At the ML model of the study of a defect (r2SCAN, against HSE06's band edges, with one trapped carrier's self-interaction removed) level, an Al$_{\mathrm{Ge}}$ center in cubic In$_{4}$GeS$_{4}$ [Pa$\bar{3}$] (remark: further charges may be stable) shows a defect formation energy at mid-gap under the most favorable growth conditions of 1.16 eV.

At the ML model of the study of a defect (r2SCAN+rVV10, against HSE06's band edges, with one trapped carrier's self-interaction removed) level, a Mn$_{\mathrm{Cd}}$ center in monoclinic cadmium zinc selenide CdZn$_{2}$Se$_{3}$ [Cc] (remark: further charges may be stable) shows a defect formation energy at mid-gap under the most favorable growth conditions of -0.08 eV.

At the ML model of the study of a defect (r2SCAN, against HSE06's band edges, with one trapped carrier's self-interaction removed) level, Pt on Al's site in AlPO4 [Pbcn] (remark: further charges may be stable) shows a defect formation energy at mid-gap under the most favorable growth conditions of 2.39 eV.

According to ML-r2SCAN with HSE06 band edges, a N$_{\mathrm{Sn}}$ center in hexagonal erbium copper tin sulfide Er$_{3}$CuSnS$_{7}$ [P6$_{3}$] (in the growth that favours it most) (remark: further charges may be stable) has a ΔH$_{f}$ (E$_{F}$ = E$_{VBM}$ + E$_{g}$/2) of 3.63 eV.

According to ML-r2SCAN with HSE06 band edges, a F$_{\mathrm{O}}$ center in trigonal lead zirconium titanium oxide Pb$_{3}$Zr$_{2}$TiO$_{9}$ [P3m1] (in the growth that favours it most) (remark: further charges may be stable) has a ΔH$_{f}$ (E$_{F}$ = E$_{VBM}$ + E$_{g}$/2) of -0.12 eV.

At the ML-r2SCAN with HSE06 band edges level, a Si$_{\mathrm{Nb}}$ center in trigonal CsNb$_{3}$O$_{6}$(SO$_{3}$)$_{2}$ [P$\bar{3}$m1] (in the growth that favours it most) (remark: further charges may be stable) shows a ΔH$_{f}$ (E$_{F}$ = E$_{VBM}$ + E$_{g}$/2) of 1.15 eV.

At the ML-r2SCAN+rVV10 with HSE06 band edges level, a S$_{\mathrm{i}}$ center in triclinic In$_{2}$Ga$_{4}$Se$_{2}$S$_{5}$ [P1] (in the growth that favours it most) (remark: further charges may be stable) shows a ΔH$_{f}$ (E$_{F}$ = E$_{VBM}$ + E$_{g}$/2) of 1.57 eV.

According to ML-r2SCAN with HSE06 band edges, a V$_{\mathrm{Al}}$ center in monoclinic potassium cadmium aluminum telluride KCdAlTe$_{3}$ [C2/c] (in the growth that favours it most) (remark: further charges may be stable) has a ΔH$_{f}$ (E$_{F}$ = E$_{VBM}$ + E$_{g}$/2) of 0.96 eV.

According to ML-r2SCAN with HSE06 band edges, a S$_{\mathrm{i}}$ center in cubic terbium cadmium sulfide Tb$_{2}$CdS$_{4}$ [Fd$\bar{3}$m] (in the growth that favours it most) (remark: further charges may be stable) has a ΔH$_{f}$ (E$_{F}$ = E$_{VBM}$ + E$_{g}$/2) of 1.28 eV.

At the ML-r2SCAN+rVV10 with HSE06 band edges level, a V$_{\mathrm{Te}}$ center in trigonal strontium calcium telluride Sr$_{2}$CaTe$_{3}$ [P$\bar{3}$m1] (in the growth that favours it most) (remark: further charges may be stable) shows a ΔH$_{f}$ (E$_{F}$ = E$_{VBM}$ + E$_{g}$/2) of -0.02 eV.

At the ML-r2SCAN with HSE06 band edges level, a S$_{\mathrm{i}}$ center in spinel Dy$_{2}$MgSe$_{4}$ (in the growth that favours it most) (remark: further charges may be stable) shows a ΔH$_{f}$ (E$_{F}$ = E$_{VBM}$ + E$_{g}$/2) of 1.48 eV.

At the ML-r2SCAN with HSE06 band edges level, a Mg$_{\mathrm{Al}}$ center in monoclinic aluminum oxide Al$_{2}$O$_{3}$ [C2/m] (in the growth that favours it most) (remark: further charges may be stable) shows a ΔH$_{f}$ (E$_{F}$ = E$_{VBM}$ + E$_{g}$/2) of -0.10 eV.